Estimates, from a fitted model

# ML-estimated shear modulus [GPa]
AlC4GeTi6 (P6_3/mmc, No. 194) 130
CaPtS3 25
Al2Mn2Sm 49
V8P 80
As2PdS7Zn (C2/c, No. 15) 14
Ca7Ga6O18Zr 48
Ni0.68Mn2.32Sn 51
AlB2Mo2 (Cmmm, No. 65) 160
C3GaN 42
GdNi4Ti 62
Ba0.92Ni4P9.03Sn2.97 59
Sr3Er 7.4
ordered Al3P0.5Sb0.5 34
H2Zn 16
YFe 33
BaF12IrMn2Rb2 20
Ba3GdO11Si2Ta 51
B2Mn2Rh 110
Ho0.7Gd0.3 25
CuF6Mn2 30
Mn2NbO8Sb 78
Al3Co2Fe8 80
Mn2SnC 56
MoNbTl 68
Cr2MnHg 49
Pt0.15Y0.85 24
OP2Ti2 (Cmc2_1, No. 36) 38
ordered Si0.75Sn0.25Te 16
YTi2Ge2 57
Fe1.74Ni2.26 72
Zr3Si0.18Ge0.82C2 110
Zn2Si0.158Ge0.632Sn0.2Sb0.01 37